monoclinic In8Zn5HgPbS20 [C2/m]; ML-HSE06; estimated E_g 1.17 eV
tetragonal Al2CdSe4 [I-4]; ML-HSE06; estimated E_g 3.11 eV
trigonal CoFe2Zn3N3O3 [P3m1]; ML-G0W0 with spin-orbit coupling; estimated E_g 1.16 eV
monoclinic InMg2LiSb4 [Pc]; ML-HSE06; estimated E_g 0.89 eV